Surrogate-model predictions for real and hypothetical materials (not first-principles results)

Task: estimate the ML-HSE06 result for YScAl2O6 (space group I41/a).
Answer: estimated band-gap energy 6.05 eV

Q: What does ML-DD-r²SCANH with spin-orbit coupling give for AgMg2GaS4 (space group I-42m)?
A: The estimated band-gap energy is 4.03 eV.